Machine-learning estimates, not calculations

Formula; Symmetry; Case; Theory; Remark; Result
anatase (TiO2); -; complex of substitutional Ga on the O site and one Cu atom in an interstitial position at nearest-neighbour separation; ML-HSE06; shallow levels aren't counted; (+4/+1) level measured from the valence band maximum 2.7 eV
Ge; Fd-3m; migration of interstitial W, diamond-cubic, charge +2; estimated r2SCAN; -; migration enthalpy 1.1 eV
baddeleyite-type HfO2; -; Re_Hf-K_i complex; ML-estimated HSE06; -; binding energy for Re_Hf(-1) + K_i(+1) → Re_Hf–K_i(0) 0.59 eV
wurtzite ZnO; -; tantalum in place of one zinc atom next to an extra, interstitial copper atom; estimated HSE06; -; stabilization energy of the pair in Ta_Zn(+2) + Cu_i(+1) → Ta_Zn–Cu_i(+3) -0.84 eV
AlAs; F-43m; migration of interstitial Zr, zinc-blende, charge +4; ML-predicted HSE06; -; migration barrier 2.13 eV
rutile SnO2; P42/mnm; nearest-neighbor pair of N in place of one O atom and a Mg atom occupying a Sn site; surrogate HSE06; shallow levels aren't counted; transition level above valence band (+2/+1) 1.53 eV
wurtzite BeO; -; Y_Be-V_O complex; surrogate HSE06; shallow levels aren't counted; transition level above valence band (-2/-3) 8.4 eV
ZrO2; P42/nmc; In on Zr moving with a neighbouring V_Zr with charge -5, tetragonal; surrogate r2SCAN; -; diffusion barrier 2.68 eV
cubic In2O3; -; Ba_In-F_i pair; ML-predicted HSE06; -; charge-conserving binding energy for Ba_In(+1) + F_i(0) → Ba_In–F_i(+1) 0.9 eV
wurtzite GaN; -; Y_Ga-V_Ga complex; ML-estimated HSE06; -; defect-pair binding energy for Y_Ga(0) + v_Ga(+1) → Y_Ga–v_Ga(+1) 0.46 eV
cubic GaAs; -; K substituting for Ga next to Sn on the Ga site; ML-estimated HSE06; shallow levels aren't counted; ε(+1/0) − E_V 0.24 eV
β-Si3N4; -; nearest-neighbour pair of substitutional O on the N site and P at a site normally held by N; ML-estimated HSE06; -; defect-pair binding energy for O_N(+1) + P_N(0) → O_N–P_N(+1) 0.17 eV
sapphire (Al2O3); -; nearest-neighbor pair of interstitial N and a Hf atom occupying an Al site; surrogate HSE06; shallow levels aren't counted; ε(+2/+1) above the valence band maximum 2.13 eV
diamond cubic Si; Fd-3m; Au_Si-Ni_Si complex; ML-HSE06; -; equilibrium binding energy at the valence band's top 1.34 eV
CuAu-I ordered InGaAs2; P-4m2; interstitial Cr next to interstitial H, an ordered alloy; ML-HSE06; -; fixed-charge binding energy for Cr_i(+1) + H_i(+1) + e⁻ → Cr_i–H_i(+1) 0.16 eV
4H-SiC; -; nearest-neighbour pair of the Sn-on-C substitution and Be at a site normally held by Si; surrogate HSE06; shallow levels aren't counted; -1/-2 charge-state transition energy above the VBM 2.32 eV